Within ML-r2SCAN+rVV10, C6H8N2O2S (space group P-1) is found to have an energy of formation of -0.3 eV per atom.
The (0001) surface of Pt3AuSi6 (space group R-3m) was studied in ML-DFT (r2SCAN), where its work function equals 4.6 eV.
Yttrium vacancy hopping in YGG (Ga5O12Y3) (ion charge: 2, path: the easiest) was studied in ML-HSE06 on a learned potential's paths, where its migration barrier equals 2.8 eV.
TiAl on SiGe(001) was studied in ML-DFT (r2SCAN), where its interface energy equals 0.4 J/m².